Estimates, from a fitted model

For each compound: ML-estimated fundamental band gap [eV]; ML-estimated Debye temperature Θ_D [K]; ML-estimated melting temperature T_m [K]
barium lanthanum lutetium selenide (BaLa₆Lu₂Se₁₃) = 1.60 227 1900
Bi3GaTe6 (R-3m) = 0.26 151 830
Ba1.9Sr0.1MnAg1.86Se2Ge2 = 0.93 204 1200
TbKGeSe4 (P21) = 2.22 182 1200
sodium erbium telluride (NaErTe₂) = 2.23 191 1600
sodium iron bromide (Na₃FeBr₆) = 1.91 163 680
aluminum indium antimonide (Al₀.₀₆In₀.₉₄Sb) = 0.33 208 810
Br₆Cu₉O₁₈Sr₈Te₂ = 1.85 272 1400
Ba₂CaGa₀.₀₅B₀.₉₅N₃ = 2.12 260 1300
lutetium erbium vanadium oxide (Lu₀.₅₃Er₀.₄₇VO₄) = 3.64 410 2000